All values below are estimates from a machine-learned model of what the named method would give, not calculations or measurements. Some random noise has been added.

Going by ML-predicted DFT (r2SCAN), the dopant segregation energy (positive if the dopant prefers the semiconductor interior to every interface site) for an interstitial Sc atom at the interface of vanadium on silicon(110) (remark: an idealized interface) should be -2.97 eV.
Question: For an extra Cu atom between lattice sites at the plane of contact between aluminum (fcc) and silicon(001) (remark: an idealized interface), what is the solute segregation energy (energy with the dopant at its preferred interface site less that with it in the semiconductor) in ML-predicted DFT (r2SCAN)? Answer: -1.37 eV.
For the Mn_i defect sitting between the osmium (hcp) film and the SiGe(001) surface (remark: an idealized interface), the best-site segregation energy (interface minus semiconductor interior) expected from ML-predicted DFT (r2SCAN) is about -2.1 eV.
Q: What is the ML-predicted DFT (r2SCAN) interfacial segregation energy for an extra Au atom between lattice sites at an interface site in the gadolinium disilicide (ThSi2 type)/silicon(110) stack (remark: an idealized interface)? A: -3.7 eV.
